formula	space group	system	method	remark	result
Ag$_3$GaSc$_4$	#166	-	ML-r2SCAN, quasi-harmonic to first order	-	mean linear thermal expansion at 300 K by r2SCAN 14.0 10⁻⁶/K
Zr$_2$Ni/ZnS (110) interface	-	-	ML-r2SCAN with HSE06 band edges	this method failed a lab check	electron barrier 0.98 eV
Au (111) on top of CaZrO$_3$ (001)	-	-	ML-r2SCAN+rVV10 with HSE06 band edges	-	electron barrier 2.66 eV
Fe$_4$La$_8$Sc	#139	-	ML-r²SCAN	-	estimated band gap 0.00 eV
amorphous SiSrLaO$_x$N$_y$ (Si:Sr:La = 65:23:12, O:N = 86:14)	-	-	ML-r²SCAN	a learned potential made the glass	formation energy -2.84 eV/atom
Ga$_{20}$Gd$_{12}$O$_{47}$S (001)	#1	-	ML-r²SCAN	-	surface energy 1.31 J/m2
YMg2Pt	Cmcm	neutral Y vacancy, Y-rich	ML-r²SCAN	-	formation energy 2.95 eV
LiNaO	#139	-	ML-r2SCAN, quasi-harmonic to first order	-	mean linear thermal expansion at 300 K by r2SCAN 24.6 10⁻⁶/K
As$_9$B$_8$SbSn	#216	-	ML-r²SCAN	-	static dielectric constant 12.7
B$_2$HC$_2$Cl$_7$O$_3$	#14	-	ML-r2SCAN+rVV10	-	formation energy -1.08 eV/atom
Mo$_2$NdO$_8$Tl	#126	vacant Tl site	ML-PBE0	further charges may be stable; 4f levels left out	transition level above valence band (0/-1) 1.01 eV
CrPt5Sb	P4/mmm	(001) surface	ML-r²SCAN	-	surface energy 1.15 J/m2
Al$_2$PtSiSr$_2$	#189	-	ML-r²SCAN	-	estimated band gap 0.00 eV
amorphous Sn$_{0.68}$Al$_{0.25}$Ge$_{0.07}$O$_{1.875}$	-	-	ML-r2SCAN+rVV10	a learned potential made the glass	Young's modulus 136 GPa
single-layer BiOCl in contact with Mo (111)	-	-	ML-r2SCAN+rVV10	-	unrelaxed work of separation 0.76 J/m²
CdCuP$_5$Si$_3$	#1	-	ML-HSE	-	estimated band gap 1.59 eV
Nb$_{12}$Ni$_3$Rh$_9$W$_4$Zr$_4$	#25	neutral vacant Zr site, Zr-rich	ML-r²SCAN	-	formation energy 3.44 eV
Zr3RbAsBr4Cl6	Imm2	(010) surface, from the bulk band edges	ML-r2SCAN+rVV10	-	ionization potential 6.35 eV
hexagonal SrPd$_5$ (0001) on top of cubic TaN (100)	-	-	ML-r2SCAN+rVV10	this method failed a lab check	work of separation 3.10 J/m²
ordered InAgSe$_{0.25}$S$_{1.75}$	#1	H at an interstitial site	ML-DD-RSH-CAM	further charges may be stable	transition level above valence band (+1/0) 1.85 eV
BeGa$_2$N$_4$Sn	#82	-	ML-DD-RSH-CAM with spin-orbit coupling	-	estimated band gap 3.12 eV
Ta5Sn2N3	R-3m	-	ML-r²SCAN	-	shear modulus 73 GPa
Au2TiZn3	P4/mmm	-	ML-r²SCAN	-	shear modulus 38.7 GPa
NiV2O6	P21/c	(111) surface	ML-r²SCAN	-	surface energy 0.66 J/m2
In0.0625Ga0.9375N/In0.25Al0.75N on In0.1875Al0.8125N(0001)	-	-	ML-HSE06 + SOC	this method failed a lab check	electron barrier from the first layer into the second 0.25 eV
Al$_3$SbTe$_6$	#163	temperature: 300	ML-r2SCAN+rVV10	-	mean lattice thermal conductivity with one isotope of each element at 300 K by the Boltzmann equation in r2SCAN 1.09 W/(m K)
AlLaPd$_2$Y$_2$	#72	-	ML-r²SCAN	-	bulk modulus 71 GPa
amorphous As47Te44Se9	-	-	ML-HSE	a learned potential made the glass	estimated gap without tail states 1.44 eV
amorphous SiO$_2$/HfO$_2$ interface with 3.6×10¹⁴ cations per cm² (50% Ge, 50% Rb) added as an oxide layer	-	-	ML-r²SCAN	a learned potential made the glass; this method failed a lab check; the HfO2 is largely crystalline	threshold shift -1.088 V
PdVTe4	Cm	(11-2) surface	ML-r2SCAN+rVV10	-	work function 4.98 eV
Hf6Zr2Sc15Co20Ir3	I4mm	-	ML-r²SCAN	-	formation energy -0.45 eV/atom
Co$_6$FeGa$_2$IrZr$_2$	#123	neutral vacant Zr site, Zr-rich	ML-r²SCAN	-	formation energy 3.06 eV